IrSbSe (110) (No. 198) was studied in ML-DFT (r2SCAN), where its surface energy equals 1.53 J/m2.